Learned estimates of DFT results for materials that may not exist.

Calculations on Sr2InSn2 in P4/mbm with ML-DFT (r2SCAN) yield a reflectance at 550 nm of 52.1 %.
Calculations on Sc6Tl2Ru3Pt6 in I4/mmm with ML-DFT (r2SCAN) yield a reflectance at 550 nm of 52.1 %.
Calculations on InGeSb in P-4m2 with ML-r2SCAN+rVV10 yield a reflectance at 550 nm of 42.2 %.
Calculations on Rh2GeZn in P21/m with ML-DFT (r2SCAN) yield a reflectance at 550 nm of 49.6 %.
Calculations on ScCrFeSi2 in I-4m2 with ML-DFT (r2SCAN) yield a reflectance at 550 nm of 50.7 %.
Calculations on ordered Mg0.5Zn1.5Ir in P21/m with ML-DFT (r2SCAN) yield a reflectance at 550 nm of 53.4 %.
With ML-DFT (r2SCAN), we obtain for CaGaMn in P4/nmm a reflectance at 550 nm of 54.5 %.
With ML-DFT (r2SCAN), we obtain for Sr6Zn2N in Fm-3m a reflectance at 550 nm of 43.2 %.